Approximate values from a learned model for materials that may not exist (not first-principles results)

Task: estimate the ML-DFT-r2SCAN result for Li9NSe3 (Pm-3m).
Answer: static dielectric constant 11.9

Q: What does ML-r²SCAN+rVV10 give for (SiO2)0.864(Ta2O5)0.136 glass (remark: a learned potential made the glass)?
A: The density is 3.53 g/cm³.

Task: estimate the ML-DFT-r2SCAN result for crystalline TiZrC2 on an amorphous hafnium oxide substrate, with 7 O/nm² at the interface (remark: a learned potential made the glass; this method failed a lab check).
Answer: effective work function 3.75 eV

Task: estimate the ML-DFT-r2SCAN result for amorphous Zn47Ga26In15Al12 oxide (remark: a learned potential made the glass).
Answer: static dielectric constant 12.3

Q: What does an ML model of the study of a defect (r²SCAN, against HSE06's band edges) give for a H interstitial (H_i) in hexagonal Si (P63/mmc, #194) (remark: further charges may be stable)?
A: The defect's formation energy in mid-gap, under the growth that favours it is 2.27 eV.

Q: What does ML-r²SCAN, quasi-harmonic to first order give for trigonal Zn6Cu5 (P-3m1, #164)?
A: The mean linear thermal expansion at 300 K by r2SCAN is 19.1 10⁻⁶/K.

Q: What does ML-r²SCAN+rVV10 and HSE06 give for MgZn4Se5 (P3m1)?
A: The static dielectric constant is 8.3.

Q: What does an ML model of a dielectric-dependent hybrid + SOC give for the KNbxSb1−xO3 (x = 0.75)–lanthanum scandate heterointerface, (001) orientation, at the in-plane lattice constant of SrZr0.25Sn0.75O3 (remark: this method failed a lab check)?
A: The electron barrier from the first layer into the second is 3.17 eV.

Task: estimate the ML-r²SCAN+rVV10 result for Mg2ICl3 (R-3c).
Answer: mean electron effective mass 0.38 m_e

Task: estimate the ML-DFT-r2SCAN result for orthorhombic Sn2IrNa (Cmcm, #63).
Answer: shear modulus 31.0 GPa

Task: estimate the ML-r²SCAN+rVV10 with HSE06 band edges result for a substitutional Cr impurity at the Sb site (Cr_Sb) in triclinic RbSbS2 (P-1, #2) (in the growth that favours it most) (remark: further charges may be stable).
Answer: formation energy with Fermi level in mid gap 1.11 eV

Task: estimate the ML-DFT-r2SCAN result for the monoclinic MoWHg2O8(010) surface (Pc, #7).
Answer: ionization energy 7.56 eV